MgAu2HfO4 [C2/c]
functional: ML-G0W0 with spin-orbit coupling
estimated E<sub>gap</sub>: 2.9 eV